Rough figures, taken from calculations and perturbed at random

[approximate HSE06] m-HfO2, Sn on Hf's site next to a vacancy of O: complex binding energy with E_F at the host's own trapped hole's level = 0.43 eV